InGaAl2N4 (I-42m) by ML-r2SCAN -> high-frequency dielectric constant ε∞ (r2SCAN) 5.12